Machine-learning estimates, not calculations

- SiC (F-43m), In on the Si site paired with a Si vacancy, q = 0, 3C: ML-predicted r2SCAN energy barrier for diffusion (excluding formation) 5.71 eV
- CaF2 (Fm-3m), mobile interstitial Br [+1], fluorite-type: surrogate r2SCAN hopping barrier for long-range diffusion 1.3 eV
- ZrO2 (P21/c), migration of interstitial sulfur, monoclinic, charge 0: ML-estimated r2SCAN migration barrier 1.82 eV
- bulk 2H-MoS2, Ni interstitial in the +1 charge state: surrogate r2SCAN migration enthalpy 0.68 eV
- Ga2O3, vacancy-mediated Cd_Ga (V_Ga partner) [-4], β-phase: ML-r2SCAN diffusion barrier 1.97 eV
- MgO (Fm-3m), Ni_Mg with a neighbouring V_Mg in the 0 charge state, rock-salt: ML-estimated r2SCAN migration barrier 2.5 eV
- TaC (Fm-3m), vanadium migration by the vacancy mechanism, rock-salt, on Ta's site, paired with a vacancy of Ta: surrogate r²SCAN migration barrier 4.76 eV
- monoclinic HfO2, In interstitial carrying total charge +1: estimated r2SCAN migration energy 2.18 eV
- BeO, Hf in interstitial configuration in the +2 charge state, wurtzite: surrogate HSE06 hopping barrier for long-range diffusion 2.05 eV
- La2O3 (P-3m1), Au interstitial in the +3 charge state, hexagonal: estimated r2SCAN energy barrier for diffusion (excluding formation) 1.41 eV
- Cu2O (Pn-3m), Sn interstitial with charge +4, cuprite: ML-predicted r2SCAN migration barrier 1.04 eV
- Si (Fd-3m), migration of interstitial iodine, diamond-cubic, charge +3: ML-predicted r2SCAN kinetic barrier to long-range diffusion 1.88 eV
- wurtzite GaN, Zr_Ga + V_Ga complex in the -2 charge state: ML-predicted r2SCAN activation energy for migration 2.43 eV
- Ta, Lu(Ta) diffusing via V(Ta), bcc: ML-r2SCAN hopping barrier for long-range diffusion 1.03 eV
- zircon, ZrSiO4, Sb interstitial with charge +1: estimated r2SCAN migration barrier 0.51 eV
- AlAs (F-43m), Ta migration by the interstitial mechanism, zinc-blende, charge +2: ML-estimated r2SCAN hopping barrier for long-range diffusion 1.87 eV
- zinc-blende GaP, interstitial W atoms, q = +1: ML-predicted r2SCAN migration barrier 1.12 eV
- LaAlO3 (R-3c), Cr migration by the interstitial mechanism, rhombohedral, charge +4: estimated r2SCAN kinetic barrier to long-range diffusion 2.18 eV
- In0.5Ga0.5As, with In and Ga in alternate (001) planes (the real alloy is mostly random), Ti on interstitial sites carrying total charge +1: ML-estimated r2SCAN migration energy 0.94 eV
- LiTaO3, diffusing Ca interstitials, q = +2, rhombohedral: ML-estimated HSE06 hopping barrier for long-range diffusion 1.85 eV
- garnet Y3Al5O12, C on interstitial sites, q = +4: surrogate HSE06 migration enthalpy 1.47 eV
- BAs (F-43m), interstitial Bi atoms with charge 0, zinc-blende: estimated HSE06 migration energy 1.59 eV
- wurtzite AlN, -3 state of Sb on Al moving with a neighbouring V_Al: ML-estimated HSE06 kinetic barrier to long-range diffusion 2.73 eV
- ZnTe (F-43m), He interstitial carrying total charge 0, zinc-blende: surrogate HSE06 migration barrier 0.67 eV